Surrogate-model predictions for known or invented materials.

Calculations on TaSi₂ (11−21) with a Pt (001) overlayer with ML-r²SCAN+rVV10 (remark: this method failed a lab check) yield an ideal work of separation (W_sep) of 5.10 J m-2.